Output of a DFT surrogate (not calculations):

ML-DFT (r2SCAN) gives Cs2RbNpO5 (Immm, orthorhombic) (remark: without LO-TO splitting) a highest-frequency Γ mode without LO–TO splitting of 725 cm^-1. ML-DFT (r2SCAN) gives a film of LuNb on a-Al2O3 (remark: a learned potential made the glass; this method failed a lab check) an effective work function of 3.41 eV. ML-DFT (r2SCAN) predicts that RbLi4NpUS7 (P2_1/c, monoclinic) has an electron effective mass m* of 11.8 m0. ML-DFT (r2SCAN) gives PoOSe (P4/nmm, tetragonal) an electron effective mass m* of 0.185 m0. ML-DFT (r2SCAN) gives AcTaO4 (Cmc2_1, orthorhombic) a static dielectric constant of 54.3. ML-DFT (r2SCAN) predicts that La6Ni6P16S (Cm, monoclinic) has an E_f of -1.05 eV per atom. ML-DFT (r2SCAN) gives the AgO2(10-17) surface (R-3m, rhombohedral) a surface energy per unit area of 0.35 J m⁻². ML-r²SCAN+U gives CaLaNiSbO6 (P1, triclinic) (remark: without LO-TO splitting) a highest-frequency Γ mode without LO–TO splitting of 709 cm^-1. ML-DFT (r2SCAN) predicts that Yb42Zr2Al14N7O3 (P3m1, trigonal) (remark: without LO-TO splitting) has a highest-frequency Γ mode without LO–TO splitting of 498 cm^-1. ML-r²SCAN+rVV10 gives CuZn(OH)3Br (P2_1/m, monoclinic) (300 K) an isotopically pure lattice thermal conductivity of 3.5 W/m-K. ML-DFT (r2SCAN) gives a film of Pb3Ru on a-HfSiO4, with 2 interfacial O atoms per nm² (remark: a learned potential made the glass) an unrelaxed work of separation of 0.71 J m⁻². ML-DFT (r2SCAN) predicts that LaCuTaS3 (P21/m) has a B0 of 92 GPa. ML-DFT (r2SCAN) predicts that Ac6SiTe2Se3 (C2/m, monoclinic) has a rigidity modulus of 31.0 GPa. ML-DFT (PBEsol) gives the HfZr3SnB2C2(0001) surface (P6_3mc, hexagonal) a surface energy per unit area of 2.03 J m⁻². ML-HSE06 + spin-orbit coupling gives the Al0.6875Ga0.3125As0.5625Sb0.4375/In0.3125Al0.6875As0.875P0.125 interface grown on In0.625Al0.375As(001) (remark: this method failed a lab check) a valence-band edge of Al0.6875Ga0.3125As0.5625Sb0.4375 above that of In0.3125Al0.6875As0.875P0.125 of 0.36 eV. ML-r²SCAN with HSE06's shift predicts that amorphous Ta88Cr12 oxide (remark: a learned potential made the glass; this method failed a lab check) has a predicted Tauc band gap of 4.41 eV.